Surrogate-model predictions

Compound & Functional & Remark & Work of separation W$_{sep}$ [J m⁻²] \\
\hline
Pm-3m NdB6(111) on P4/mmm Sr2Nb5O9(001) & estimated r2SCAN+rVV10 & - & 1.2 \\
hexagonal TiSe (10-10)/B2 TiRe (110) & estimated r2SCAN+rVV10 & - & 3.1 \\
orthorhombic Zn$_{2}$SnO$_{4}$ (001) [spinel (100)]/tetragonal Cu$_{2}$ZnSiTe$_{4}$ (001) & estimated r2SCAN+rVV10 & - & 1 \\
orthorhombic Si$_{2}$N$_{2}$O (100)/tetragonal SrCu$_{2}$O$_{2}$ (100) & estimated r2SCAN+rVV10 & - & 1.6 \\
orthorhombic Sr$_{2}$Si (100)/monoclinic TiS$_{3}$ (001) & estimated r2SCAN+rVV10 & - & 1.1 \\
monoclinic TaTe$_{2}$ (20-1)/hexagonal Ti$_{2}$GaC (0001) & estimated r2SCAN+rVV10 & - & 2.3 \\
tetragonal Pd$_{4}$Se (100)/tetragonal PdHg (101) & estimated r2SCAN+rVV10 & - & 2.7 \\
Pm-3m Ti3AlN(110) on I4/mmm Ba2ZnN2(001) & estimated r2SCAN+rVV10 & this method failed a lab check: work of separation & 2.5 \\
bcc Mo (111)/L12 VRh$_{3}$ (100) & estimated r2SCAN+rVV10 & - & 5 \\
Fm-3m TaN(100) on P-4m2 CdZnTe2(100) [zincblende (110)] & estimated r2SCAN+rVV10 & this method failed a lab check: work of separation & 0.8 \\
P-31c Ti6O(0001) on P63/mmc ZrNi3(10-10) & estimated r2SCAN+rVV10 & - & 5.2 \\
AlB2-type ThNi$_{2}$ (10-10)/orthorhombic ZrSi (010) & estimated r2SCAN+rVV10 & - & 4.1 \\